The following values are all machine-learning estimates of the named functional's results, rather than calculations or measurements. Some random noise has been added.

System: Ti on Sc's site next to Ti on Sc's site in cubic Sc2O3 (Ia-3); functional: estimated HSE06 hybrid DFT; binding energy (positive if they attract) (between neutral defects): 0.3 eV.
Estimated HSE06 hybrid DFT predicts the E_bind (energy released on pairing) for neutral defects for As on P's site next to interstitial S in zinc-blende GaP (F-43m) to be 0.0 eV.
For C on O's site next to Nb on In's site in bixbyite In2O3 (Ia-3), the estimated HSE06 hybrid DFT pairing energy (neutral defects, energy released on pairing) is 1.9 eV.
Here the binding energy (positive if they attract) (between neutral defects) for Bi on O's site next to interstitial Mn in HfSiO4 (I41/amd) is given by estimated HSE06 hybrid DFT as 3.8 eV.
With exchange and correlation described by estimated HSE06 hybrid DFT, the binding energy of the complex (positive = bound) for neutral pair from neutral constituents for interstitial tantalum next to interstitial ruthenium (Ta$_{i}$–Ru$_{i}$) in zinc-blende gallium(III) antimonide (No. 216) is 1.5 eV.
The E_b (neutral pair from neutral constituents, energy cost of separating the pair) for a vacancy of Hf next to interstitial Ag in HfSiO4 (I41/amd), according to estimated HSE06 hybrid DFT, is 10.7 eV.
Evaluating the defect-defect binding energy for one titanium atom adsorbed on the sheet adjacent to the Be_Te substitutional defect in single-layer molybdenum ditelluride (remark: all defects neutral) with estimated HSE06 hybrid DFT gives 0.2 eV.
Within the estimated HSE06 hybrid DFT approximation, the binding energy (positive if they attract) (between neutral defects) for a F–H defect pair (F_{O}–H_{O}) in cubic Sc2O3 takes the value about 2.5 eV.
